Estimated by a model fitted to DFT

Compound	Case	Theory	Kinetic barrier to long-range diffusion [eV]
monoclinic HfO2	interstitial P atom in the +3 charge state	surrogate r2SCAN	2.51